Learned estimates of DFT results (not simulated directly):

We ran ML-r2SCAN+rVV10 shifted to the HSE06 gap on monoclinic AlAs6GaRa3Rb6 (space group P2) and found that its direct-transition absorption coefficient α(589 nm) is 11 per μm.
We ran ML-PBEsol on cubic Be9Fe12Ge2N6 (space group Fm-3m) and found that its energy change from FM to the most stable non-FM ordering is 2 meV per magnetic atom.
We ran ML-r2SCAN+rVV10 on tetragonal As2LaTh (space group P4/mmm) and found that its universal anisotropy index (5G_V/GR + KV/KR − 6) is 1.4.
When Pt2NiGa2 (space group P-3m1) is calculated with ML-r2SCAN, the incompressibility K is 179 GPa.